formula  symmetry  method  dip reflectance [%]
Ca2ZnGeSi2  Pmma  ML-DFT-r2SCAN  36.3
Ca3YIn6Pt4Au2  P3m1  ML-DFT-r2SCAN  45.1
Ba4Y3Al3Zn9Ga  Imm2, no. 44  ML-DFT-r2SCAN  49.7
WN (tungsten mononitride)  P63/mmc, no. 194  ML-DFT-r2SCAN  40.8
La9Y3P2S10  C2/m  ML-DFT-r2SCAN  10.4
Ti4Si  I4/m, no. 87  ML-DFT-r2SCAN  49.2
CaTiRh  P4/nmm, no. 129  ML-DFT-r2SCAN  38.0
Zr4Pa6BeV3Cu2  P4mm, no. 99  ML-DFT-r2SCAN  56.9
Ba2Pd6BSb  R-3m, no. 166  ML-DFT-r2SCAN  42.1
CaLa2Mg9  R-3m, no. 166  ML-DFT-r2SCAN  62.1
MoCaAl  I4mm, no. 107  ML-DFT-r2SCAN  45.6
Sc4Co3Zn  P4/mmm, no. 123  ML-DFT-r2SCAN  41.3
Al8Co8Cu2Ni2Pt  P-4m2, no. 115  ML-DFT-r2SCAN  41.3
Hf3CGe2  P-3m1, no. 164  ML-DFT-r2SCAN  46.0
La3Ni4Ag4  Immm, no. 71  ML-DFT-r2SCAN  53.6
SrCrCuAl2  I-4m2  ML-DFT-r2SCAN  45.9